We used a machine-learned model to estimate what the named method would give for every value below; these are not calculations or measurements. Some random noise has been added.

The pair binding strength (energy by which the neutral pair lies below its separate neutral constituents) for the Cl_O substitutional defect immediately neighbouring Ga on the Be sublattice in wurtzite BeO, according to ML-estimated HSE06, is about 1.04 eV.
If ML-estimated HSE06 is used for diamond with Be on the C sublattice sitting right next to one Hf atom in place of a host C atom, the resulting pair binding energy (energy of the isolated neutral defects minus that of the neutral pair) is 4.55 eV.
With exchange and correlation described by ML-estimated HSE06, the defect-pair binding energy (all species neutral, positive for attraction) for Bi on the W sublattice directly beside substitutional P on the Se site in monolayer WSe2 is 0.93 eV.
Going by ML-estimated HSE06, the neutral-state binding energy for Cl at a site normally held by O directly beside Te occupying one O site in MgO (Fm-3m) should be -0.1 eV.
